Surrogate-model predictions for possibly hypothetical materials

With ML-r2SCAN+rVV10, we obtain for amorphous zirconium phosphorus scandium oxide (Zr0.48P0.35Sc0.17O2.09) (remark: a learned potential made the glass) a formation energy per atom of -3.27 eV atom⁻¹.

With ML-DFT (r2SCAN), we obtain for MgSn2O5 (#63) an effective mass of holes of 1.94 m_0.

With ML-DD-RSH-CAM, we obtain for the point defect F_O in YAu4O5F13 (#2) (remark: further charges may be stable) a charge-state transition level (+1/0) referenced to the VBM of 2.16 eV.

Calculations on a-Si-N-H-O (24 at.% N, 22 at.% H and 3 at.% O, balance Si, 1.943 g/cm3) with ML-DFT (r2SCAN) (remark: a learned potential made the glass) yield a DC dielectric constant of 8.1.

Calculations on Ba4ZrSb3O12 (#115) with ML-DFT (r2SCAN) yield an E_f of -2.54 eV atom⁻¹.

Calculations on Ge0.3Si0.7Se2 on 4H-SiC with ML-r2SCAN with hybrid band edges (remark: a learned potential made the glass; this method failed a lab check) yield a conduction band discontinuity (Si0.7Ge0.3Se2 relative to 4H-SiC) of 0.90 eV.

With ML-r2SCAN+rVV10, we obtain for amorphous Co43Zr32Hf25 oxide (remark: a learned potential made the glass) a modulus of elasticity in tension of 126 GPa.

Calculations on Ta3WMo2C (#227) with ML-DFT (r2SCAN) yield an estimated VBM–CBM gap of 0.00 eV.

Calculations on Hg3(AsO4)Cl (P213) with ML-DFT (r2SCAN) yield an effective mass of holes of 5.8 m_0.

Calculations on Ta2V6Ge2O17 (#2) with ML-r2SCAN and HSE06 yield a static dielectric constant κ of 18.7.

With ML-DFT (r2SCAN), we obtain for an Y5Pd4Au(112) slab (#123) a vacuum work function of 3.14 eV.

Calculations on In8Mo3WO24 (Iba2) with ML-hybrid DFT (HSE06) yield an optical dielectric constant of 4.43.